Surrogate-model predictions for possibly hypothetical materials (not first-principles results)

rhombohedral HfZr2NbZn8 [R-3m] by ML-DFT-r2SCAN -> intraband plasma frequency 3.05 eV
tetragonal Cd3In6SiTe13Se [P-42m], Pd substitutional on In (Pd_In), in the growth that favours it most by ML-r2SCAN+rVV10 with HSE06 band edges (remark: further charges may be stable) -> defect formation enthalpy with the Fermi energy at midgap 1.80 eV
trigonal ordered Mg0.2Zn0.8Te [P3m1] by ML-DFT-r2SCAN -> Tr(κ_L)/3 of the isotopically pure material at 300 K (BTE, r2SCAN functional) 11.4 W/(m·K)
hexagonal NaSO2 [P63/mmc] by ML-DFT-r2SCAN (remark: without LO-TO splitting) -> highest Γ-point phonon frequency 1104 1/cm